hexagonal Ti2Np3Te3As (space group P-6m2, no. 187), (30-31) facet by ML-DFT (r2SCAN) => direction-averaged surface stress (tensile positive) 0.63 N/m
monoclinic TaLaCa2O6 (space group C2/m, no. 12), (310) facet by ML-DFT (r2SCAN) => direction-averaged surface stress (tensile positive) 0.72 N/m